Machine-learning estimates, not calculations

formula; symmetry; case; method; remark; result
AlN; -; Sn incorporated on the Al sublattice paired with an Al-site vacancy; surrogate HSE; shallow levels aren't counted; ε(2−/−) − Ev 2.4 eV
CuAu-I ordered InGaAs2; P-4m2; La on In's site next to Zn on Ga's site, an ordered alloy; ML-HSE; shallow levels aren't counted; ε(−/0) − Ev 0.08 eV
cubic diamond (C); -; Bi–vacancy pair; surrogate HSE; shallow levels aren't counted; ε(3−/2−) − Ev 5.28 eV
diamond cubic Si; Fd-3m; Au on Si's site next to Zn on Si's site; ML-predicted HSE; shallow levels aren't counted; ε(0/+) − Ev 0.14 eV